# Predictions of a model fitted to DFT (not first-principles results)

Compound; Space group; Functional; Reflectivity for light of wavelength 633 nm [%]
Ba5Sc; Cmmm; ML-DFT-r2SCAN; 58.2
Zn9Ag6Ge12PdPt2; I4/mmm; ML-DFT-r2SCAN; 67.5
AgZn2GaAl; P21/m; ML-DFT-r2SCAN; 72.6
Cr3GeN4; R3m; ML-DFT-r2SCAN; 38.6
Ba4PdZn3; Pmm2; ML-DFT-r2SCAN; 59.6
Ag9Cu2Sn; P4/mmm; ML-DFT-r2SCAN; 86.7
Ca3Ga9Hg2SrZn2; Immm; ML-DFT-r2SCAN; 63.9
AuGe3La2Pd4; P-4m2; ML-DFT-r2SCAN; 51.4
Al2Pt2RhZnZr3; Amm2; ML-DFT-r2SCAN; 53.9
Ag2Al10CuPd9Si6Zr9; R-3; ML-DFT-r2SCAN; 52.1
AgAuRh2Sc4; R-3m; ML-DFT-r2SCAN; 47.7
RuV3Zr2; P63/mmc; ML-DFT-r2SCAN; 62.6
Mn17Sc2; R-3m; ML-DFT-r2SCAN; 52.2
As3Bi4La2O6; I4/mmm; ML-DFT-r2SCAN; 26.6
Sc2IrGa3; R3m; ML-DFT-r2SCAN; 52.6
B2Be13LiPd2; P-6m2; ML-DFT-r2SCAN; 49.2